Surrogate-model predictions for known or invented materials

La3ZnCl3 [No. 214]; ML-HSE06; predicted energy gap: 0.00 eV
SrS4B (11-22) surface [No. 191]; ML-r²SCAN; surface formation energy: 0.20 J/m²
nordenskiöldine (CaSn(BO3)2), temp. 300 K; ML-r2SCAN+U; κ_lat without phonon-isotope scattering: 11.4 W/mK
Sr2ZnSbP (012) surface [No. 11]; ML-r²SCAN; surface formation energy: 0.55 J/m²
CsNa3U4Mo2O20 (111) surface [No. 2], from the bulk band edges; ML-HSE06; VBM depth below vacuum: 7.49 eV
Pt5In4 [No. 14], (Pt_In + In_Pt) defect complex, charge: 0; ML-r²SCAN; defect formation energy E_form of a closely spaced antisite pair: 1.61 eV
Sr2Bi2O2Te3 [No. 12]; ML-r2SCAN and r2SCAN+rVV10; electronic contribution to the dielectric constant: 11.5
Cs2Cu2PdI3Cl [No. 164]; ML-r²SCAN; predicted energy gap: 0.55 eV
LiSrAlF6 (LiSAF) [No. 150], temp. 300 K; ML-r²SCAN; κ_lat without phonon-isotope scattering: 2.04 W/mK
Mo2Ru5GaB2 [No. 127]; ML-r²SCAN; unscreened plasma frequency: 3.22 eV
NiNb2O6 (nickel niobate) [No. 14], (012)-oriented surface; an ML model of the study of adsorption in HSE06 (starting from r2SCAN's structures); HSE06 adsorption energy of O: 3.14 eV
amorphous C70Ba30 at 2.266 g/cm³; ML-r2SCAN+rVV10 (remark: a learned potential made the glass); Young's modulus E: 63 GPa
Ba2MgB2S6 [No. 166]; ML-r²SCAN; predicted energy gap: 2.33 eV
In0.75Ga0.25As0.8125P0.1875/AlAs0.0625Sb0.9375 heterojunction, pseudomorphic on GaSb(001); ML-HSE06+SOC (remark: this method failed a lab check); CBO (AlAs0.0625Sb0.9375 relative to In0.75Ga0.25As0.8125P0.1875): 1.30 eV
Cu(111) on top of α-cristobalite-type SiO2(001); ML-r2SCAN+rVV10 with HSE06 band edges; Ec − EF at the interface: 3.45 eV
Cs3In2F9 (310) surface [No. 5]; ML-r2SCAN+rVV10; surface formation energy: 0.40 J/m²